Machine-learning estimates, not calculations

1. HfN(100) (Fm-3m)/Mn2Au(001) (I4/mmm) stack: ML-estimated r2SCAN+rVV10 work of separation W_sep 3.72 J/m²
2. KYS2(10-14) (R-3m)/MoSe2(0001) (P6_3/mmc) stack: ML-estimated r2SCAN+rVV10 work of separation W_sep 0.32 J/m²
3. MoB2(10-14) (R-3m)/NbP(001) (I4_1md) stack: ML-estimated r2SCAN+rVV10 work of separation W_sep 3.83 J/m²
4. Fm-3m Ca(111) on P-3m1 PdTe2(0001): ML-estimated r2SCAN+rVV10 work of separation W_sep 2.33 J/m²
5. Fe(110) coating on rock salt-structured HfC(110): ML-estimated r2SCAN+rVV10 (remark: this method has passed no lab check, and failed one on pairs that react) work of separation W_sep 4.75 J/m²
6. P-3m1 Ti2O(01-11) on P4/mbm Nb3B2(111): ML-estimated r2SCAN+rVV10 work of separation W_sep 4.39 J/m²
7. SrCaSn(001) (Pnma)/Si3N4(10-10) (P6_3/m) stack: ML-estimated r2SCAN+rVV10 work of separation W_sep 1.86 J/m²
8. Mg(10-10) (P6_3/mmc)/Nb(100) (Im-3m) stack: ML-estimated r2SCAN+rVV10 work of separation W_sep 2.43 J/m²
9. Ag(111) coating on Y-ended aluminium diboride-structured YB2(11−21): ML-estimated r2SCAN+rVV10 (remark: this method has passed no lab check, and failed one on pairs that react) work of separation W_sep 1.65 J/m²
10. Ir2Si(001) (Pnma)/BiOCl(001) (P4/nmm) stack: ML-estimated r2SCAN+rVV10 (remark: this method failed a lab check: work of separation) work of separation W_sep 0.52 J/m²
11. Fm-3m Ir(110) on F-43m CuCl(110): ML-estimated r2SCAN+rVV10 (remark: this method failed a lab check: work of separation) work of separation W_sep 2.03 J/m²
12. AuZn(100) (Pm-3m)/CoSn2(100) (I4/mcm) stack: ML-estimated r2SCAN+rVV10 work of separation W_sep 1.98 J/m²
13. InBi(102) (P4/nmm)/NbPd3(112) (I4/mmm) stack: ML-estimated r2SCAN+rVV10 work of separation W_sep 2.03 J/m²
14. CuPd(110) coating on MoSi-ended A15-structured Mo3Si(001): ML-estimated r2SCAN+rVV10 (remark: this method has passed no lab check, and failed one on pairs that react) work of separation W_sep 3.92 J/m²
15. CoSi2(110) (Fm-3m)/YPt2(111) (Fd-3m) stack: ML-estimated r2SCAN+rVV10 work of separation W_sep 3.43 J/m²
16. AcH2(111) (Fm-3m)/La(111) (Fm-3m) stack: ML-estimated r2SCAN+rVV10 work of separation W_sep 1.47 J/m²